A fitted model's guesses for possibly hypothetical materials.

## In₀.₃₁₂₅Al₀.₁₂₅Ga₀.₅₆₂₅P₀.₄₃₇₅Sb₀.₅₆₂₅/CdSe₀.₉₃₇₅Te₀.₀₆₂₅ grown on InAs₀.₄₃₇₅P₀.₅₆₂₅(110)
ML-HSE06 with spin–orbit coupling results
remark: this method failed a lab check
electron barrier from the first layer into the second: -0.56 eV

## GaAs/In₀.₆₂₅Ga₀.₃₇₅As₀.₂₅P₀.₇₅ grown on In₀.₅Al₀.₅As(001)
ML-HSE06 with spin–orbit coupling results
remark: this method failed a lab check
electron barrier from the first layer into the second: 0.07 eV

## Al₀.₆₂₅Ga₀.₃₇₅As₀.₃₇₅P₀.₆₂₅/GaAs₀.₄₃₇₅P₀.₅₆₂₅ grown on GaAs₀.₅₆₂₅P₀.₄₃₇₅(001)
ML-HSE06 with spin–orbit coupling results
remark: this method failed a lab check
electron barrier from the first layer into the second: 0.34 eV

## GaAs₀.₅₆₂₅Sb₀.₄₃₇₅/AlAs₀.₅₆₂₅Sb₀.₄₃₇₅ grown on In₀.₆₂₅Al₀.₃₇₅As(001)
ML-HSE06 with spin–orbit coupling results
remark: this method failed a lab check
electron barrier from the first layer into the second: 0.43 eV

## GaP₀.₄₃₇₅Sb₀.₅₆₂₅/InAs₀.₀₆₂₅P₀.₉₃₇₅ grown on GaAs(001)
ML-HSE06 with spin–orbit coupling results
remark: this method failed a lab check
electron barrier from the first layer into the second: -0.47 eV

## GaAs0.125Sb0.875/Al0.0625Ga0.9375Sb on GaSb(001)
ML-HSE06 with spin–orbit coupling results
remark: this method failed a lab check
electron barrier from the first layer into the second: 0.19 eV

## In₀.₃₁₂₅Ga₀.₆₈₇₅As/GaAs₀.₆₂₅Sb₀.₃₇₅ grown on GaAs(001)
ML-HSE06 with spin–orbit coupling results
remark: this method failed a lab check
electron barrier from the first layer into the second: 0.40 eV

## Ge/Zn₀.₈₁₂₅Cd₀.₁₈₇₅S grown on GaAs(110)
ML-HSE06 with spin–orbit coupling results
remark: this method failed a lab check
electron barrier from the first layer into the second: -0.11 eV

## In₀.₁₂₅Al₀.₄₃₇₅Ga₀.₄₃₇₅N/GaN grown on ZnO(0001)
ML-HSE06 with spin–orbit coupling results
remark: this method failed a lab check
electron barrier from the first layer into the second: -0.16 eV

## Si₀.₅Ge₀.₅/ZnSe₀.₈₁₂₅Te₀.₁₈₇₅ grown on Zn₀.₀₆₂₅Cd₀.₉₃₇₅S(001)
ML-HSE06 with spin–orbit coupling results
remark: this method failed a lab check
electron barrier from the first layer into the second: 0.38 eV

## AlAs₀.₆₈₇₅Sb₀.₃₁₂₅/InAs₀.₆₈₇₅P₀.₃₁₂₅ grown on AlAs₀.₅₆₂₅Sb₀.₄₃₇₅(110)
ML-HSE06 with spin–orbit coupling results
remark: this method failed a lab check
electron barrier from the first layer into the second: -0.81 eV

## AlAs/Si₀.₀₃₁₂₅Ge₀.₉₆₈₇₅ grown on GaAs(001)
ML-HSE06 with spin–orbit coupling results
remark: this method failed a lab check
electron barrier from the first layer into the second: 0.02 eV

## In₀.₃₇₅Ga₀.₆₂₅Sb/In₀.₃₇₅Al₀.₆₂₅As₀.₂₅Sb₀.₇₅ grown on GaSb(001)
ML-HSE06 with spin–orbit coupling results
remark: this method failed a lab check
electron barrier from the first layer into the second: 0.41 eV

## AlSb/In₀.₂₅Al₀.₃₁₂₅Ga₀.₄₃₇₅Sb grown on GaSb(001)
ML-HSE06 with spin–orbit coupling results
remark: this method failed a lab check
electron barrier from the first layer into the second: -0.20 eV

## In₀.₇₅Ga₀.₂₅As₀.₈₁₂₅Sb₀.₁₈₇₅/ZnSe₀.₅Te₀.₅ grown on GaP(110)
ML-HSE06 with spin–orbit coupling results
remark: this method failed a lab check
electron barrier from the first layer into the second: 0.84 eV

## GaAs₀.₁₂₅P₀.₈₇₅/In₀.₂₅Al₀.₂₅Ga₀.₅As₀.₉₃₇₅Sb₀.₀₆₂₅ grown on GaAs(001)
ML-HSE06 with spin–orbit coupling results
remark: this method failed a lab check
electron barrier from the first layer into the second: -0.05 eV

## Hg₀.₁₂₅Mg₀.₈₇₅S₀.₇₅Te₀.₂₅/Al₀.₁₂₅Ga₀.₈₇₅As grown on In₀.₃₂Ga₀.₆₈As(110)
ML-HSE06 with spin–orbit coupling results
remark: this method failed a lab check
electron barrier from the first layer into the second: -0.26 eV

## In₀.₈₇₅Ga₀.₁₂₅As₀.₈₁₂₅Sb₀.₁₈₇₅/In₀.₃₇₅Al₀.₅Ga₀.₁₂₅Sb grown on InP(001)
ML-HSE06 with spin–orbit coupling results
remark: this method failed a lab check
electron barrier from the first layer into the second: 0.97 eV

## In₀.₁₈₇₅Ga₀.₈₁₂₅As₀.₂₅Sb₀.₇₅/InAs grown on GaSb(001)
ML-HSE06 with spin–orbit coupling results
remark: this method failed a lab check
electron barrier from the first layer into the second: -0.55 eV

## GaSb/In₀.₅₆₂₅Al₀.₄₃₇₅As grown on Hg₀.₄₃₇₅Mg₀.₅₆₂₅Se(001)
ML-HSE06 with spin–orbit coupling results
remark: this method failed a lab check
electron barrier from the first layer into the second: -0.43 eV

## Hg₀.₆₈₇₅Zn₀.₃₁₂₅S₀.₀₆₂₅Te₀.₉₃₇₅/Hg₀.₆₈₇₅Cd₀.₁₂₅Mg₀.₁₈₇₅Te grown on CdTe(001)
ML-HSE06 with spin–orbit coupling results
remark: this method failed a lab check
electron barrier from the first layer into the second: 0.13 eV

## Si₀.₈₇₅Ge₀.₁₂₅/Si₀.₂₈₁₂₅Ge₀.₇₁₈₇₅ grown on Si₀.₁₅₆₂₅Ge₀.₈₄₃₇₅(001)
ML-HSE06 with spin–orbit coupling results
remark: this method failed a lab check
electron barrier from the first layer into the second: 0.57 eV

## AlAs₀.₅₆₂₅P₀.₄₃₇₅/In₀.₅Ga₀.₅As₀.₁₈₇₅P₀.₈₁₂₅ grown on AlAs₀.₇₅P₀.₂₅(001)
ML-HSE06 with spin–orbit coupling results
remark: this method failed a lab check
electron barrier from the first layer into the second: 0.16 eV

## Si₀.₃₁₂₅Ge₀.₆₈₇₅/Si₀.₇₁₈₇₅Ge₀.₂₈₁₂₅ grown on Ge(110)
ML-HSE06 with spin–orbit coupling results
remark: this method failed a lab check
electron barrier from the first layer into the second: -0.25 eV

## AlAs/In₀.₅Al₀.₁₈₇₅Ga₀.₃₁₂₅As₀.₈₁₂₅Sb₀.₁₈₇₅ grown on InAs(110)
ML-HSE06 with spin–orbit coupling results
remark: this method failed a lab check
electron barrier from the first layer into the second: -0.52 eV

## In0.8125Al0.1875As0.375P0.625/In0.5Ga0.5P on InP(001)
ML-HSE06 with spin–orbit coupling results
remark: this method failed a lab check
electron barrier from the first layer into the second: 0.12 eV

## Cd₀.₀₆₂₅Mg₀.₉₃₇₅S/Si₀.₆₈₇₅Ge₀.₂₁₈₇₅Sn₀.₀₉₃₇₅ grown on In₀.₅Al₀.₅P(110)
ML-HSE06 with spin–orbit coupling results
remark: this method failed a lab check
electron barrier from the first layer into the second: -0.56 eV

## Ge/Zn₀.₆₈₇₅Mg₀.₃₁₂₅Se grown on Ge(110)
ML-HSE06 with spin–orbit coupling results
remark: this method failed a lab check
electron barrier from the first layer into the second: 0.12 eV

## In₀.₂₅Al₀.₃₁₂₅Ga₀.₄₃₇₅As/In₀.₂₅Ga₀.₇₅As grown on InAs(001)
ML-HSE06 with spin–orbit coupling results
remark: this method failed a lab check
electron barrier from the first layer into the second: -0.34 eV

## GaAs/Al0.75Ga0.25As0.5Sb0.5 on Ge(110)
ML-HSE06 with spin–orbit coupling results
remark: this method failed a lab check
electron barrier from the first layer into the second: -0.03 eV

## In₀.₁₂₅Ga₀.₈₇₅N/In₀.₂₅Al₀.₇₅N grown on In₀.₁₂₅Ga₀.₈₇₅N(0001)
ML-HSE06 with spin–orbit coupling results
remark: this method failed a lab check
electron barrier from the first layer into the second: 0.46 eV

## In₀.₅Ga₀.₅As/MgS₀.₈₁₂₅Te₀.₁₈₇₅ grown on InP(001)
ML-HSE06 with spin–orbit coupling results
remark: this method failed a lab check
electron barrier from the first layer into the second: 1.15 eV